Selenium diffusing interstitially in cubic thallium tantalum selenide (Tl3TaSe4) (space group I-43m) (path: the easiest) was studied in ML-r²SCAN+rVV10 on a learned potential's paths, where its migration energy barrier equals 0.33 eV.
Within ML-HSE06 on a learned potential's paths, Sr migration by the vacancy mechanism in Sr8ZrTi7O24 (space group Pna21) (charge: 2, path: the easiest) is found to have a migration energy barrier of 3.52 eV.
Molybdenum diffusing interstitially in hexagonal TaMoIr6 intermetallic (space group P-6m2) (path: the easiest) was studied in ML-r²SCAN on a learned potential's paths, where its migration energy barrier equals 1.18 eV.
Within ML-HSE06 on a learned potential's paths, vacancy-mediated titanium self-diffusion in triclinic Ti2P4TeSe11 (space group P1) (ion charge: 1, path: the easiest) is found to have a migration energy barrier of 1.37 eV.
Vacancy-mediated calcium self-diffusion in tetragonal CaH2O4 (space group I41/a) (ion charge: 2, path: the easiest) was studied in ML-HSE06 on a learned potential's paths, where its migration energy barrier equals 1.53 eV.
Vacancy-mediated lead self-diffusion in rhombohedral lead titanium oxide (Pb2Ti7O16) (space group R-3) (ion charge: 2, path: the easiest) was studied in ML-r²SCAN on a learned potential's paths, where its migration energy barrier equals 1.71 eV.
Within ML-HSE06 on a learned potential's paths, vacancy-mediated niobium self-diffusion in monoclinic niobium phosphide (NbP5) (space group P21/m) (ion charge: 3, path: the easiest) is found to have a migration energy barrier of 2.65 eV.
Te migration by the interstitial mechanism in BaTe (space group Fm-3m) (path: the easiest) was studied in ML-HSE06 on a learned potential's paths, where its migration energy barrier equals 0.18 eV.
Within ML-r²SCAN on a learned potential's paths, manganese diffusing interstitially in cubic Mn3Ni intermetallic (space group Pm-3n) (path: the easiest) is found to have a migration energy barrier of 0.54 eV.
Zn migration by the vacancy mechanism in Zn2GeO4 (space group Imma) (charge: 2, path: the easiest) was studied in ML-r²SCAN on a learned potential's paths, where its migration energy barrier equals 0.18 eV.
Magnesium diffusing interstitially in monoclinic MgIrZn2 intermetallic (space group P21/c) (path: the easiest) was studied in ML-r²SCAN on a learned potential's paths, where its migration energy barrier equals 0.43 eV.
Tungsten diffusing interstitially in monoclinic GeNb5WSeS6 (space group Pm) (path: the easiest) was studied in ML-r²SCAN on a learned potential's paths, where its migration energy barrier equals 1.15 eV.
Within ML-HSE06 on a learned potential's paths, vacancy-mediated calcium self-diffusion in monoclinic calcium vanadium oxide (Ca2V3O9) (space group P21) (ion charge: 2, path: the easiest) is found to have a migration energy barrier of 1.30 eV.
Titanium diffusing interstitially in hexagonal yttrium titanium niobium sulfide (YTiNb2S6) (space group P6322) (path: the easiest) was studied in ML-r²SCAN on a learned potential's paths, where its migration energy barrier equals 1.34 eV.
Pd migration by the vacancy mechanism in MgPd2 (space group Imma) (path: the easiest) was studied in ML-r²SCAN on a learned potential's paths, where its migration energy barrier equals 0.88 eV.
Oxygen diffusing interstitially in monoclinic strontium lutetium gallium oxide (Sr3Lu2Ga4O12) (space group P2/m) (ion charge: -2, path: the easiest) was studied in ML-r²SCAN on a learned potential's paths, where its migration energy barrier equals 0.93 eV.